Within an ML model of the study of adsorption in HSE06 (starting from r2SCAN's structures), the (001) surface plane of Y2Pd4Cu3 (C2/m) is found to have a HSE06-calculated hydrogen adsorption energy ΔE_H of -0.67 eV.
The (201) surface plane of CuPd6Sn (P4/mmm) was studied in ML-r2SCAN, where its E_ads of OH (r2SCAN) equals 0.29 eV.
Within ML-r2SCAN, the (100) surface plane of SrRuB (Cmc2_1) is found to have an Ead of H using r²SCAN of -0.75 eV.
Within an ML model of the study of adsorption in HSE06+D4 (starting from r2SCAN's structures), the (101) surface of Ni2AgSn2 (I41/amd) is found to have a ΔE_ads(CO) at the HSE06-D4 level of -1.82 eV.
The (010) surface of Pb3Er8Bi5Zr24 (Cm) was studied in ML-RPBE, where its ΔE_ads(COOH) at the RPBE level equals -2.57 eV.
The (10-14) surface plane of GaLaO3 (R-3c) was studied in ML-RPBE, where its N adsorption energy (RPBE) equals 2.24 eV.
The (0001) surface plane of Zr3AlSiN2 (P-3m1) was studied in ML-RPBE, where its H adsorption energy (RPBE) equals -0.26 eV.
The (001) surface plane of CaIrO4 (C2/c) was studied in ML-r2SCAN, where its E_ads of H2O (r2SCAN) equals -0.85 eV.
Within ML-BEEF-vdW, on RPBE's structures, the (0001) surface plane of Bi4GeTe6S (P-3m1) is found to have a CO adsorption energy (BEEF-vdW) of -0.12 eV.
The (0001) surface plane of Co3Pd2Al3 (R3m) was studied in ML-RPBE, where its N adsorption energy (RPBE) equals 0.52 eV.
Within ML-RPBE, the (100) surface plane of Zn2Cr3IrO8 (P4_332) is found to have a H adsorption energy (RPBE) of -0.64 eV.
The (112) surface plane of YZr2Al (Cmcm) was studied in ML-RPBE, where its H adsorption energy (RPBE) equals -1.08 eV.
The (0001) surface plane of SiC (R-3) was studied in an ML model of the study of adsorption in HSE06 (starting from r2SCAN's structures), where its HSE06-calculated hydrogen adsorption energy ΔE_H equals -0.85 eV.
Within ML-RPBE, the (111) surface plane of Ti7AlO12 (Amm2) is found to have a H adsorption energy (RPBE) of -0.42 eV.
The (10-11) surface plane of Mo3O4 (R-3) was studied in an ML model of the study of adsorption in HSE06+D4 (starting from r2SCAN's structures), where its ΔE_ads(OH) at the HSE06-D4 level equals -0.47 eV.
Within an ML model of the study of adsorption in HSE06 (starting from r2SCAN+rVV10's structures), the (001) surface plane of Ba11Ga9C60 (Cm) is found to have a CO adsorption energy (HSE06) of -0.34 eV.
Within ML-RPBE, the (0001) surface plane of BaSn3O4 (P-62c) is found to have a ΔE_ads(CO) at the RPBE level of -0.20 eV.
Within ML-RPBE, the (001) surface plane of Zn2GeN2 (Pc) is found to have a ΔE_ads(CO) at the RPBE level of -0.41 eV.
The (01-12) surface plane of BaSrNi2P2 (P-3m1) was studied in an ML model of the study of adsorption in HSE06 (starting from r2SCAN's structures), where its HSE06-calculated hydrogen adsorption energy ΔE_H equals -0.52 eV.
Within ML-r2SCAN, the (12-1) surface plane of V15OsB16 (Pm) is found to have an Ead of N using r²SCAN of -1.97 eV.
The (311) surface plane of V2Ru3Si (Cmmm) was studied in ML-RPBE, where its H adsorption energy (RPBE) equals -0.72 eV.
Within an ML model of the study of adsorption in HSE06 (starting from r2SCAN's structures), the (100) surface plane of TaNiAs2 (Pnma) is found to have a HSE06-calculated sulfur adsorption energy ΔE_S of -1.40 eV.
Within ML-RPBE, the (0001) surface plane of LiTi4V3N8 (R-3m) is found to have a H adsorption energy (RPBE) of -0.09 eV.
Within ML-r2SCAN, the (010) surface plane of Yb3Pd4Ge4 (Immm) is found to have an E_ads of OH (r2SCAN) of -1.62 eV.